Estimates, from a fitted model

ML-estimated dielectric constant:
GeWO₄ = 17
B₃GdO₁₀Sr₄ = 11
Dy2CaSi2O8 = 10
ScNbGeO₆ = 23
Cl₃Cs₃F₅Sb = 5.8
dysprosium indate = 12
CaNiTeO5 = 9
Na₂P₆Sb₂Sr₅Zn₆ = 18
BrCl₅ = 3.6
K3Pr2I3Br6 = 8
Ba₂Cu(FO)₂ = 12
K₃CoICl₄ = 5.7
Be₀.₉₇Zn₀.₀₃AlSiO₅H = 6.6
AgTa₀.₂Nb₀.₈O₃ = 210
HoInO₃ = 12
BaCd₂H₁₆Br₆O₈ = 7.5
Y₀.₇₆VBi₀.₂₄O₄ = 18
Ce3N4 = 29
LiGd₆AlGe₄O₁₉ = 13
Ba₁.₉₈Sr₀.₀₂YNbCe₀.₀₁₆O₆.₀₃₂ = 43
FeSc₂Se₄ = 14
Na₂O₃ = 6.1
RbGeAs = 12
Sr₄EuN₃O₁₀ = 10